Surrogate-model predictions

| compound | case | theory | pairing energy (> 0 is attractive) for (Ca_{Si}-N_{Si})^{2-} formed from Ca_{Si}^{2-} + N_{Si}^{0} [eV] |
|---|---|---|---|
| 4H-SiC | Ca–N complex (Ca_{Si}–N_{Si}) | ML-estimated HSE06 | 1.02 |